Neural-network predictions:

When the neutral point defect V_Ir in intermetallic Li2NaIr3 (space group P6/mmm) (iridium-rich environment) is calculated with ML-r2SCAN, the formation enthalpy is 1.16 eV.